A machine-learned model estimated all of the following values to approximate the stated functional; they are not calculations or measurements. Some random noise has been added.

This section concerns IrO2 (rutile type) on Si(110) with a single Li interstitial at the interface (remark: an idealized interface), whose segregation energy (final minus initial energy as the dopant leaves the semiconductor interior for the best interface site) in ML-r2SCAN is about -1.46 eV.
For one Na atom in an interstitial position in the interfacial region of Zr3Au/Ge(001) (remark: an idealized interface), the segregation energy (negative when the best interface site is more stable than a site inside the semiconductor) expected from ML-r2SCAN is -1.6 eV.
The predicted defect-pair binding energy for a pair of adjacent defects in fluorite CeO2 comprising Li at an interstitial site and a single Zr interstitial (remark: all defects neutral), using ML-HSE06, is 0.61 eV.
Density functional theory with ML-HSE06 puts the association energy (energy released on pairing, with all species neutral) for an interstitial Zr atom and substitutional H on the O site on neighbouring sites in Y2O3 at about 1.32 eV.
Note on the complex formed when interstitial Ni joins a vacancy whose nearest neighbours include two S in silicon: incremental binding energy (separate cluster and interstitial minus the combined complex, all neutral) with ML-HSE06 is about 2.2 eV.
With the ML-r2SCAN+rVV10 functional, the impurity-modified work of separation for the interface between Ir(001) and IrO2(101) (rutile structure) containing 12.2 S atoms per square nanometre (remark: this method has passed no lab check, and failed one on pairs that react) works out to about 0.8 J/m².
